Learned estimates of DFT results for possibly hypothetical materials:

## monoclinic K2ZrTe4 (P21/c), (110) slab
ML-r2SCAN+rVV10 results
surface energy per unit area: 0.26 J/m^2

## orthorhombic CaZnOS (calcium zinc oxysulfide) (Cmc21)
ML-r2SCAN results
CBM effective mass: 0.31 m_0

## Hf3Sc6Ge3N14 (Cm)
ML-r2SCAN results
predicted E_gap: 0.84 eV

## rhombohedral SrMn(CO3)2 (R-3c)
ML-r2SCAN+U results
predicted E_gap: 4.40 eV